an ML model of a dielectric-dependent hybrid + SOC predicts that the interface of AgTaO3 with LaAlxY1−xO3 (x = 0.5) on a (001) NaNb0.75Sb0.25O3 substrate (remark: this method failed a lab check) has a conduction band discontinuity ΔEc (positive if higher in the second layer) of 2.83 eV.

an ML model of a dielectric-dependent hybrid + SOC gives the interface of AgNbO3 with Ba0.5Pb0.5Hf0.25Ti0.75O3 on a (001) Ba0.5Ca0.5TiO3 substrate (remark: this method failed a lab check) a conduction band discontinuity ΔEc (positive if higher in the second layer) of 0.43 eV.

an ML model of a dielectric-dependent hybrid + SOC gives the interface of YInO3 with La0.5Bi0.5In0.5Lu0.5O3 on a (001) Ba0.5Pb0.5SnO3 substrate (remark: this method failed a lab check) a conduction band discontinuity ΔEc (positive if higher in the second layer) of 0.12 eV.

an ML model of a dielectric-dependent hybrid + SOC predicts that the interface of PbTiO3 with KTaxNb1−xO3 (x = 0.25) on a (001) Ba0.5Pb0.5TiO3 substrate (remark: this method failed a lab check) has a conduction band discontinuity ΔEc (positive if higher in the second layer) of -0.41 eV.

an ML model of a dielectric-dependent hybrid + SOC gives the interface of KNbO3 with LaxBi1−xInO3 (x = 0.5) on a (001) Ca0.5Pb0.5Zr0.5Ge0.5O3 substrate (remark: this method failed a lab check) a conduction band discontinuity ΔEc (positive if higher in the second layer) of 1.84 eV.

an ML model of a dielectric-dependent hybrid + SOC predicts that the interface of YxBi1−xScO3 (x = 0.5) with Ba0.5Sr0.5Zr0.75Hf0.25O3 on a (001) Ca0.5Pb0.5ZrO3 substrate (remark: this method failed a lab check) has a conduction band discontinuity ΔEc (positive if higher in the second layer) of 0.17 eV.

an ML model of a dielectric-dependent hybrid + SOC predicts that the interface of LaScO3 with CaTiO3 on a (001) SrTiO3 substrate (remark: this method failed a lab check) has a conduction band discontinuity ΔEc (positive if higher in the second layer) of -2.46 eV.

an ML model of a dielectric-dependent hybrid + SOC gives BaHf0.25Ti0.75O3/SrHf0.25Sn0.75O3 on SrTiO3(001) (remark: this method failed a lab check) a conduction band discontinuity ΔEc (positive if higher in the second layer) of 1.51 eV.

an ML model of a dielectric-dependent hybrid + SOC predicts that the interface of Ba0.5Pb0.5Zr0.5Ge0.5O3 with PbHfO3 on a (001) CaTiO3 substrate (remark: this method failed a lab check) has a conduction band discontinuity ΔEc (positive if higher in the second layer) of -0.93 eV.

an ML model of a dielectric-dependent hybrid + SOC predicts that PbZr0.25Sn0.75O3/LaScO3 on BaHf0.25Ti0.75O3(001) (remark: this method failed a lab check) has a conduction band discontinuity ΔEc (positive if higher in the second layer) of 2.32 eV.

an ML model of a dielectric-dependent hybrid + SOC gives the interface of LaGaxIn1−xO3 (x = 0.25) with CaZrO3 on a (001) KNb0.5Sb0.5O3 substrate (remark: this method failed a lab check) a conduction band discontinuity ΔEc (positive if higher in the second layer) of 0.50 eV.

an ML model of a dielectric-dependent hybrid + SOC predicts that the interface of BaZrxTi1−xO3 (x = 0.25) with BaxPb1−xSnO3 (x = 0.5) on a (001) SrTiO3 substrate (remark: this method failed a lab check) has a conduction band discontinuity ΔEc (positive if higher in the second layer) of -0.13 eV.

an ML model of a dielectric-dependent hybrid + SOC predicts that LaSc0.75Y0.25O3/LaSc0.5In0.5O3 on KTaO3(001) (remark: this method failed a lab check) has a conduction band discontinuity ΔEc (positive if higher in the second layer) of 0.18 eV.

an ML model of a dielectric-dependent hybrid + SOC predicts that the interface of β-(InxGa1−x)2O3 (x = 0.25) with β-(AlxGa1−x)2O3 (x = 0.25) on a (001) β-Al0.75Ga1.25O3 substrate (remark: this method failed a lab check) has a conduction band discontinuity ΔEc (positive if higher in the second layer) of 0.83 eV.

an ML model of a dielectric-dependent hybrid + SOC gives the interface of BaSnxTi1−xO3 (x = 0.5) with BaHfxSn1−xO3 (x = 0.75) on a (001) LaScO3 substrate (remark: this method failed a lab check) a conduction band discontinuity ΔEc (positive if higher in the second layer) of 1.31 eV.

an ML model of a dielectric-dependent hybrid + SOC gives the interface of β-AlInxGa1−xO3 (x = 0.25) with β-AlGaO3 on a (001) β-Al0.25Ga1.75O3 substrate (remark: this method failed a lab check) a conduction band discontinuity ΔEc (positive if higher in the second layer) of 0.38 eV.

an ML model of a dielectric-dependent hybrid + SOC gives the interface of LaScO3 with SrHfxSn1−xO3 (x = 0.5) on a (001) PbZr0.75Ti0.25O3 substrate (remark: this method failed a lab check) a conduction band discontinuity ΔEc (positive if higher in the second layer) of 0.00 eV.

an ML model of a dielectric-dependent hybrid + SOC predicts that BaZrO3/PbTiO3 on Sr0.5Ca0.5SnO3(001) (remark: this method failed a lab check) has a conduction band discontinuity ΔEc (positive if higher in the second layer) of -1.42 eV.

an ML model of a dielectric-dependent hybrid + SOC predicts that LaLuO3/SrGeO3 on SrTiO3(001) (remark: this method failed a lab check) has a conduction band discontinuity ΔEc (positive if higher in the second layer) of -4.04 eV.

an ML model of a dielectric-dependent hybrid + SOC gives the interface of KxAg1−xTaO3 (x = 0.5) with K0.5Na0.5Ta0.25Nb0.75O3 on a (001) SrTiO3 substrate (remark: this method failed a lab check) a conduction band discontinuity ΔEc (positive if higher in the second layer) of -0.58 eV.

an ML model of a dielectric-dependent hybrid + SOC predicts that the interface of KxNa1−xNbO3 (x = 0.5) with LaxY1−xScO3 (x = 0.5) on a (001) KTa0.25Sb0.75O3 substrate (remark: this method failed a lab check) has a conduction band discontinuity ΔEc (positive if higher in the second layer) of 3.25 eV.

an ML model of a dielectric-dependent hybrid + SOC gives β-Al0.5In0.5GaO3/β-Al1.5In0.5O3 on β-Ga2O3(010) (remark: this method failed a lab check) a conduction band discontinuity ΔEc (positive if higher in the second layer) of 0.94 eV.

an ML model of a dielectric-dependent hybrid + SOC gives the interface of SrHfxSn1−xO3 (x = 0.75) with PbHfxSn1−xO3 (x = 0.25) on a (001) SrTiO3 substrate (remark: this method failed a lab check) a conduction band discontinuity ΔEc (positive if higher in the second layer) of -2.32 eV.

an ML model of a dielectric-dependent hybrid + SOC gives the interface of SrxPb1−xSnO3 (x = 0.5) with KTaO3 on a (001) BaZr0.5Ti0.5O3 substrate (remark: this method failed a lab check) a conduction band discontinuity ΔEc (positive if higher in the second layer) of 0.03 eV.